Surrogate-model predictions

We ran surrogate r2SCAN+rVV10 on a film of YGe(010) on Zr3AlN(001) and found that its work of separation is 2.59 J m-2.
When R-3m B(10-11) on R-3 NiTiO3(0001) is calculated with surrogate r2SCAN+rVV10, the work of separation is 3.14 J m-2.
When P21/m Nb2Se3(10-1) on I41md TaP(001) is calculated with surrogate r2SCAN+rVV10, the work of separation is 2.75 J m-2.
When a film of MoSi2(101) on PbTe(110) is calculated with surrogate r2SCAN+rVV10 (remark: this method failed a lab check: work of separation), the work of separation is 1 J m-2.
When a film of TiAl3(101) on Ag2F(10-10) is calculated with surrogate r2SCAN+rVV10, the work of separation is 2.99 J m-2.
When a film of Cu3AsS4(010) on GdVO4(100) is calculated with surrogate r2SCAN+rVV10, the work of separation is 0.72 J m-2.
When a film of YPd3(111) on K3As(10-10) is calculated with surrogate r2SCAN+rVV10 (remark: this method failed a lab check: work of separation), the work of separation is 1.11 J m-2.
We ran surrogate r2SCAN+rVV10 on a film of hexagonal CdS(10-10) on TlInSe2(100) and found that its work of separation is 0.34 J m-2.
When a film of TiIr3(111) on hexagonal MoTe2(0001) is calculated with surrogate r2SCAN+rVV10 (remark: this method failed a lab check: work of separation), the work of separation is 1.61 J m-2.
We ran surrogate r2SCAN+rVV10 on a film of PbF2(110) on CdSiAs2(101) and found that its work of separation is 0.41 J m-2.
When a film of Cu3Au(100) on Cu(110) is calculated with surrogate r2SCAN+rVV10, the work of separation is 3.26 J m-2.
When NiAl(110)/zircon-type ScPO4(100) is calculated with surrogate r2SCAN+rVV10 (remark: this method failed a lab check: a work of adhesion's change between two substrates), the work of separation is 0.54 J m-2.
When Re(0001)/C40-type TaSi2(11−21) is calculated with surrogate r2SCAN+rVV10 (remark: this method has passed no lab check, and failed one on pairs that react), the work of separation is 4.8 J m-2.
When a film of YRh2(110) on GdAlO3(001) is calculated with surrogate r2SCAN+rVV10 (remark: this method failed a lab check: work of separation), the work of separation is 2.12 J m-2.
We ran surrogate r2SCAN+rVV10 on Al3Sc(111)/B-ended rhombohedral MoB2-type MoB2(0001) (remark: this method has passed no lab check, and failed one on pairs that react) and found that its work of separation is 3.02 J m-2.
When a film of HgCdO2(11-1) on BeSiN2(010) is calculated with surrogate r2SCAN+rVV10, the work of separation is 2.13 J m-2.